* InAl₄Sb₄As in No. 160: ML-r2SCAN shear modulus 32.2 GPa